Estimates for ideal, clean interfaces

compound; method; remark; W_sep [J m-2]
P63/mmc CuS(0001) on Pm-3m AuZn(100); ML-estimated r2SCAN+rVV10; -; 1.9
Re(0001) on top of Li3PO4(110); ML-estimated r2SCAN+rVV10; this method failed a lab check: a work of adhesion's change between two substrates; 0.67
P-4m2 AlInAs2(100) [zincblende (110)] on F-43m ZnSe(100); ML-estimated r2SCAN+rVV10; -; 0.7
F-43m HfPdSn(100)/R-3m LaCuO2(01-12) interface; ML-estimated r2SCAN+rVV10; -; 1.57
I4/mmm TiGa3(112)/Cmc21 Ca3Ti2O7(110) interface; ML-estimated r2SCAN+rVV10; this method failed a lab check: work of separation; 1.27
P6222 NbGe2(10-11)/R-3m Sb(0001) interface; ML-estimated r2SCAN+rVV10; -; 1.05
Pnma PtSi(011) on Im-3m Na(100); ML-estimated r2SCAN+rVV10; -; 1.62
P63/mmc Pt2B(10-10)/Pm-3m SrHg(100) interface; ML-estimated r2SCAN+rVV10; -; 2.64
I4/mmm Y2BiO2(101)/P-31m Ta2N(11-2-1) interface; ML-estimated r2SCAN+rVV10; -; 1.82
Fm-3m NiSi2(110) on Pm-3m ThTe(110); ML-estimated r2SCAN+rVV10; -; 2.33
P-3m1 AgScSe2(0001)/Pnma SrZnO2(100) interface; ML-estimated r2SCAN+rVV10; -; 1.04
Imm2 Cu2SnTe3(010)/C2/m Ga2O3(100) interface; ML-estimated r2SCAN+rVV10; this method failed a lab check: work of separation; 0.31
Fd-3m TiW(100) [bcc (100)]/I-42m V3S(110) interface; ML-estimated r2SCAN+rVV10; -; 4.85
P6422 TaSi2(10-10)/Fd-3m LaRh2(111) interface; ML-estimated r2SCAN+rVV10; -; 3.67
P6/mmm VB2(10-11)/F-43m InP(111)B interface; ML-estimated r2SCAN+rVV10; this method failed a lab check: work of separation; 1.89
Pmmn RuB2(100) on P-3m1 TiTe2(0001); ML-estimated r2SCAN+rVV10; -; 1.01